The following values are all machine-learning estimates of the named functional's results, rather than calculations or measurements. Some random noise has been added.

In the estimated r2SCAN description of Sb on a host lattice site at the junction of CaAl2 and Si(001) (remark: an idealized interface), the solute segregation energy (energy with the dopant at its preferred interface site less that with it in the semiconductor) is -1.17 eV.
The predicted dopant segregation energy for the S_Ge substitutional defect at the interface that Ge(001) forms with Hf5Si3 (remark: an idealized interface), using estimated r2SCAN, is -3.5 eV.
Here the segregation energy (minimum dopant energy over interface sites minus its energy within the semiconductor) for the Ta2B (relaxed from COD 1511330)/Si(001) interface with substitutional S on the Si site (remark: an idealized interface) is given by estimated r2SCAN as -2.05 eV.
The interfacial dopant segregation energy obtained with estimated r2SCAN for the S-on-Ge substitution at the boundary between Ge(001) and a film of Nb (bcc) (remark: an idealized interface) is about -3.91 eV.
Based on estimated r2SCAN, the interface segregation energy (referenced to the dopant inside the semiconductor, negative if the best interface site attracts it) for B on a host lattice site at the Sr/Ge(001) interface (remark: an idealized interface) is estimated at -0.3 eV.
With estimated r2SCAN, the energy of segregation (dopant at the optimal interface site minus dopant in the semiconductor) for the Zn-on-Si substitution at the plane of contact between Hf4CuSi4 and Si(110) (remark: an idealized interface) is -2.27 eV.
Modelling an extra Cr atom between lattice sites at the interface that Si(111) forms with MoAl5 (remark: an idealized interface) with estimated r2SCAN, one finds that the best-site segregation energy (interface minus semiconductor interior) is -2.02 eV.
The predicted interface segregation energy (referenced to the dopant inside the semiconductor, negative if the best interface site attracts it) for substitutional Sn on the Ge site located at the Ge(001)/amorphous SiO2 boundary (remark: an idealized interface; a learned potential made the glass), using estimated r2SCAN, is -0.3 eV.
The estimated r2SCAN prediction for the segregation energy per atom (most stable interface position minus a position inside the semiconductor) of one Zn atom in place of a host Si atom at the boundary between Si(111) and a film of Ca (fcc) (remark: an idealized interface) is -1.4 eV.
[estimated r2SCAN] The best-site segregation energy (interface minus semiconductor interior) for substitutional P at the junction of ZrSi2 and Si(110) (remark: an idealized interface) is -1.31 eV.
